Predictions of a model fitted to DFT for materials that may not exist:

Calculations on orthorhombic Ca1 O2 Zn1 (0 1 0) (space group Pna2$_{1}$, No. 33) (from the bulk band edges) with ML-HSE06 yield an ionization energy of 5.5 eV.